Approximate values: calculated results with some random noise added.

Based on approximate HSE06, the pair binding energy for neutral pair from neutral constituents (isolated defects minus complex) for a vacancy of Si next to a vacancy of Si in 4H-SiC (P63mc) (remark: v_Si–v_Si(0) can rearrange into a lower defect; v_Si can rearrange into a lower defect) is estimated at 1.09 eV.
System: an Y_Hf-La_Hf pair in hafnium silicate (I4₁/amd, #141); functional: approximate r2SCAN; acceptor level (-/0) above Ev: -0.2 eV.
The approximate r2SCAN data give the migration energy barrier along the [0 0 1] direction for diffusion of interstitial carbon in zirconia (P2₁/c, #14, monoclinic, 4+ charge state) as 0.14 eV.
Here the valence band offset Ev(BaSiN₂) − Ev(BaF₂) for Cmce BaSiN2(010) on Fm-3m BaF2(110) is given by approximate r2SCAN+rVV10 with HSE06 band edges as 5.65 eV.
In this work, the segregation energy from bulk GaAs for substitutional Se on the As site at the AlAs/GaAs(001) interface (1.56×10¹⁴ per cm²) at the approximate HSE06 level is about -0.04 eV.
The value we adopt for the approximate r2SCAN migration barrier in all three dimensions of V_In-mediated Ge_In diffusion in indium oxide (Ia3̄, #206, bixbyite, 2- charge state) is about 1.85 eV.
